# Values estimated by a neural network for possibly hypothetical materials (not calculations)

- vanadium(110)/lithium tantalate (112̄0) interface: ML-r2SCAN+rVV10 (remark: this method failed a lab check) adhesion work (no more than twice the surface energy of the metal) 2.81 J/m^2